According to ML-r2SCAN meta-GGA, rhombohedral Ba$_2$NiPtO$_6$ in R$\bar{3}$m, rhombohedral has an estimated bandgap energy of 0.00 eV.
According to ML-r2SCAN meta-GGA, orthorhombic Ac$_3$Zn$_3$Cu$_3$Os$_2$W$_2$N$_7$ in Pmm2, orthorhombic has an estimated bandgap energy of 0.00 eV.
At the ML-r2SCAN meta-GGA level, monoclinic Li$_3$Be$_7$ in C2/m, monoclinic shows an estimated bandgap energy of 0.00 eV.
According to ML-r2SCAN meta-GGA, trigonal ScMg$_2$Ir$_3$ in P$\bar{3}$m1, trigonal has an estimated bandgap energy of 0.00 eV.
At the ML-r2SCAN+rVV10 level, tetragonal Rb$_2$GeBr$_4$ in I4/mmm, tetragonal shows an estimated bandgap energy of 1.19 eV.
According to ML-r2SCAN meta-GGA, orthorhombic Ca$_4$SrRh$_2$Pd$_2$Ge$_4$H$_5$F in Imm2, orthorhombic has an estimated bandgap energy of 0.00 eV.
At the ML-r2SCAN+U level, CaBa3Ge4O12 in R-3 shows an estimated bandgap energy of 4.12 eV.
At the ML-r2SCAN+rVV10 level, hexagonal La$_2$Am$_2$F in P6$_3$/mmc, hexagonal shows an estimated bandgap energy of 0.00 eV.
According to ML-r2SCAN+rVV10, trigonal Ag$_2$ZrI$_6$ in P$\bar{3}$1m, trigonal has an estimated bandgap energy of 1.43 eV.
At the ML-r2SCANh level, Cd2Nb2O7 in Fd-3m shows an estimated bandgap energy of 3.26 eV.
At the ML-r2SCAN+rVV10 level, trigonal Hf$_2$ZnBi$_2$ in P$\bar{3}$m1, trigonal shows an estimated bandgap energy of 0.00 eV.
At the ML-r2SCAN+rVV10 level, tetragonal PdAs$_2$Sb in I$\bar{4}$2d, tetragonal shows an estimated bandgap energy of 0.00 eV.
At the ML-r2SCAN meta-GGA level, monoclinic SrBeSi$_4$Pb$_4$O$_{14}$ in P2$_1$/m, monoclinic shows an estimated bandgap energy of 3.67 eV.
At the ML-r2SCAN+rVV10 level, tetragonal LaCu$_2$Sb$_2$O$_4$S$_2$ in I4/mmm, tetragonal shows an estimated bandgap energy of 0.00 eV.
At the ML-r2SCAN meta-GGA level, cubic Ga$_6$PtGe in Pm$\bar{3}$, cubic shows an estimated bandgap energy of 0.00 eV.
At the ML-r2SCAN meta-GGA level, tetragonal La$_3$CrCN$_2$ in P4/mmm, tetragonal shows an estimated bandgap energy of 0.00 eV.